compound; space group; functional; remark; result
C3H5ClN4O4; P21/c; ML-r2SCAN0; -; optical dielectric constant 2.6
Dy2ZnS4; I41/a; ML-r2SCAN+rVV10; without LO-TO splitting; highest-frequency Γ mode without LO–TO splitting 356 1/cm